Estimates from a network trained on simulations for possibly hypothetical materials.

* amorphous Si50Mg38Y12 oxynitride with 36% N: an ML model of a learned potential dens. 3.2 g/cm³
* non-crystalline SiO2–Y2O3–La2O3 (79.5 mol% SiO2, 13.3 mol% Y2O3, 7.2 mol% La2O3): an ML model of a learned potential dens. 3.4 g/cm³
* amorphous Sc68Ga26Mg6 oxynitride with 40% N: an ML model of a learned potential dens. 4.1 g/cm³
* non-crystalline SiO2–MgO–Ta2O5 (83.2 mol% SiO2, 11.6 mol% MgO, 5.3 mol% Ta2O5): an ML model of a learned potential dens. 2.8 g/cm³
* non-crystalline SiO2–MgO–TiO2–Ta2O5 (42.3 mol% SiO2, 38.1 mol% MgO, 13.8 mol% TiO2, 5.8 mol% Ta2O5): an ML model of a learned potential dens. 3.5 g/cm³
* amorphous Al42Si31Mg27 oxide: an ML model of a learned potential dens. 2.7 g/cm³
* amorphous Si40Sb21Te6Se33: an ML model of a learned potential dens. 4.1 g/cm³
* non-crystalline Ta0.7Si0.26Ti0.04O1.59N0.5: an ML model of a learned potential dens. 5.9 g/cm³
* amorphous Si61Y39 oxynitride with 21% N: an ML model of a learned potential dens. 3.7 g/cm³
* non-crystalline SiO2–Al2O3–La2O3 (89.5 mol% SiO2, 6.6 mol% Al2O3, 3.9 mol% La2O3): an ML model of a learned potential dens. 2.5 g/cm³
* non-crystalline Ga0.52Al0.48O0.95N0.37: an ML model of a learned potential dens. 3.7 g/cm³
* non-crystalline Ge21Te74Se5 (at.%): an ML model of a learned potential dens. 5.3 g/cm³